Calculated results with some random noise added

| Crystal | Space group | System | Functional | Remark | Result |
|---|---|---|---|---|---|
| monoclinic HfO2 | - | F–S defect pair (F_O–S_O) | approximate HSE06 | F_O–S_O(+7) is lower with its parts further apart; F_O–S_O(+7) may not be converged; the host may rearrange around S_O(+6); S_O(+6) may not be converged; a level of F_O–S_O may be missing | binding energy (positive if they attract) (F_O(+1) + S_O(+6) → F_O–S_O(+7)) -0.53 eV |
| monoclinic Ga2O3 | - | F–Fe defect pair (F_O–Fe_Ga) | approximate HSE06 | - | binding energy (positive if they attract) (between neutral defects) 1.09 eV |
| θ-Al2O3 | C2/m | vacancy of Al next to interstitial H | approximate HSE06 | v_Al(-3) may not be converged | binding energy (positive if they attract) (v_Al(-3) + H_i(+1) → v_Al–H_i(-2)) 3.3 eV |
| 4H-CSi | P63mc | Mg–vacancy defect pair (Mg_Si–V_Si) | approximate HSE06 | Mg_Si–v_Si(-1) can rearrange into a lower defect; the host may rearrange around Mg_Si–v_Si(-1); Mg_Si–v_Si can rearrange into a lower defect; v_Si can rearrange into a lower defect | binding energy (positive if they attract) (Mg_Si(-1) + v_Si(0) → Mg_Si–v_Si(-1)) 0.38 eV |
| 2H-Se2W | - | Mo–vacancy defect pair (Mo_W–V_Se) | approximate HSE06 | - | binding energy (positive if they attract) (between neutral defects) -0.49 eV |
| BN | F-43m | Be on B's site next to C on N's site | approximate HSE06 | - | binding energy (positive if they attract) (Be_B(-1) + C_N(+1) → Be_B–C_N(0)) 1.58 eV |
| alpha-quartz SiO2 | P3221 | As on Si's site next to Mg on Si's site | approximate HSE06 | - | binding energy (positive if they attract) (As_Si(+1) + Mg_Si(-2) → As_Si–Mg_Si(-1)) 2.2 eV |
| wurtzite AlN | P63mc | Hf–Si defect pair (Hf_Al–Si_Al) | approximate HSE06 | - | binding energy (positive if they attract) (Hf_Al(-1) + Si_Al(+1) → Hf_Al–Si_Al(0)) 1.08 eV |
| sphalerite-type CdTe | - | Cl–Na defect pair (Cl_Te–Na_Cd) | approximate HSE06 | - | binding energy (positive if they attract) (Fermi level at mid-gap) 0.7 eV |
| sinoite (N2OSi2) | - | vacancy–H defect pair (V_N–H_i) | approximate HSE06 | v_N–H_i can rearrange into a lower defect; v_N can rearrange into a lower defect | binding energy (positive if they attract) (Fermi level at the conduction band's bottom) 0.09 eV |
| cubic GaP | - | O–S defect pair (O_P–S_P) | approximate HSE06 | - | binding energy (positive if they attract) (O_P(+1) + S_P(+1) → O_P–S_P(+2)) 0.04 eV |
| hexagonal GaN | - | B–C defect pair (B_Ga–C_N) | approximate HSE06 | - | binding energy (positive if they attract) (B_Ga(0) + C_N(-1) → B_Ga–C_N(-1)) 0.6 eV |
| MgO | Fm-3m | H–H defect pair (H_i–H_i) | approximate HSE06 | - | binding energy (positive if they attract) (H_i(+1) + H_i(+1) → H_i–H_i(+2)) -0.17 eV |
| rhombohedral AlLaO3 | - | Ca–N defect pair (Ca_La–N_O) | approximate HSE06 | - | binding energy (positive if they attract) (Ca_La(-1) + N_O(+4) → Ca_La–N_O(+3)) 2.27 eV |
| fluorite CaF2 | - | Na–F defect pair (Na_Ca–F_i) | approximate HSE06 | - | binding energy (positive if they attract) (Na_Ca(-1) + F_i(-1) → Na_Ca–F_i(-2)) -0.23 eV |
| C | Fd-3m | O on C's site next to P on C's site | approximate HSE06 | - | binding energy (positive if they attract) (O_C(0) + P_C(+1) → O_C–P_C(+1)) 1.17 eV |